Crystal  Symmetry  Case  Theory  Remark  Result
rhombohedral CaCO3(10-11)/monoclinic Ga4GeO8(001) junction  -  -  ML-r2SCAN+rVV10  this method failed a lab check  work of separation 1.15 J/m²
rhombohedral Sr2Rh3Sb  R-3m  (10-14) surface  ML-r2SCAN  -  work function 2.98 eV
tetragonal HfMnN2  I41/amd  Hf–Mn exchange defect, charge: 0  ML-r2SCAN  -  energy to exchange two nearby atoms 0.08 eV
amorphous AlWB alloy (atomic ratio Al:W:B = 82:4:14)  -  -  ML-r2SCAN  a learned potential made the glass  formation energy 0.12 eV/atom